Rough figures, taken from calculations and perturbed at random.

According to approximate r²SCAN+rVV10 with HSE06 band edges, the valence band lineup (BiClTe measured from ZrNBr) for a ZrNBr/BiClTe heterobilayer (remark: this method failed a lab check: barrier for holes) equals 0.69 eV.
The table lists the approximate hybrid DFT (HSE06) peak energy of the highest guest-atom jump for Zn migration by the vacancy mechanism in CaF2 (Fm-3m, fluorite-type, on Ca's site, paired with a vacancy of Ca, charge -2) as 1.1 eV.
Within the approximate r²SCAN+rVV10 with HSE06 band edges approximation, the conduction band lineup (BiOCl measured from Mg(OH)2) for a BiOCl/Mg(OH)2 heterobilayer (remark: unreliable, as it has next to no gap) takes the value about -3.6 eV.
With approximate hybrid DFT (HSE06), the 3D migration barrier for migration of the W interstitial in GaP (charge state 0) (remark: If the spin changes on the way, to 2 unpaired electrons, the barrier in r2SCAN in the smaller cell could be as low as 2.00 eV; If the spin changes on the way, to 4 unpaired electrons, the barrier in r2SCAN could be as low as 1.76 eV; If the spin changes on the way, to 4 unpaired electrons, the barrier in HSE06 could be as low as 1.84 eV) is about 2.92 eV.
With approximate DFT (r2SCAN), the metastable (+/0) level relative to the valence band maximum for Si on As's site next to a vacancy of As in zinc-blende GaAs (F-43m) is 0.65 eV.
The approximate hybrid DFT (HSE06) E(P site, 4th atomic layer of InP) − E(main interface site) for Te in place of As or P at the interface of In0.5Al0.5As on InP(001) (1.43×10¹⁴ per cm²) is about -0.01 eV.
The approximate hybrid DFT (HSE06) value of the ΔE_seg (Si0.5Ge0.5 bulk → interface) for Br_i at the Si0.5Ge0.5/Si(111) heterointerface (1.95×10¹⁴ atoms/cm²) (remark: another sort of site lies lower; the alloy is an ordered stand-in) is about 0.01 eV.
In approximate hybrid DFT (HSE06), the (+/0) level's depth below the conduction band minimum associated with F on O's site next to F on O's site in monoclinic ZrO2 (P21/c) is 0.03 eV.
For the peak energy of the highest guest-atom jump for vacancy-assisted diffusion of substitutional Ge on Ti sites in hcp Ti, the approximate DFT (r2SCAN) value is about 1.22 eV.
Evaluating the GB segregation free energy for Li in Au at 500 K with approximate DFT (r2SCAN) gives about 0.1 eV.
Approximate DFT (r2SCAN) solute energy difference (germanium interior minus silicon interior) for substitutional S on Ge or Si sites at the Ge/Si(110) interface (1.59×10¹⁴ atoms/cm²): -0.2 eV.
Property: work of separation W_sep; system: P-4m2 AlInAs2(001) [zincblende (100)] on I4/mmm Ba3In2O6(001); approximate r²SCAN+rVV10 value: about 0.88 J/m^2.
With the approximate DFT (r2SCAN) functional, the (2+/0) level relative to the valence band maximum for the (Zn(Al)–N(O)) defect complex in alpha-Al2O3 works out to about 0.6 eV.
Question: For vacancy-assisted diffusion of substitutional Fe on Ga sites in GaN (charge state -3, unpaired electrons: 5), what is the peak energy of the highest guest-atom jump in approximate DFT (r2SCAN)? Answer: 1.39 eV.
Method: approximate hybrid DFT (HSE06); property: binding energy of the complex for neutral pair from neutral constituents (energy cost of separating the pair); structure: Cl on Se's site next to In on Zn's site in zinc-blende ZnSe (F-43m); value: 0.60 eV.
We report the approximate hybrid DFT (HSE06) binding energy of the complex for neutral pair from neutral constituents (energy cost of separating the pair) for the (F(i)–Se(Si)) defect complex in Si as 1.63 eV.
The value we adopt for the approximate r²SCAN+rVV10 with HSE06 band edges conduction band lineup (SrO measured from Cu3TaSe4) of a cubic SrO(100)/cubic Cu3TaSe4(100) junction is about 2.1 eV.
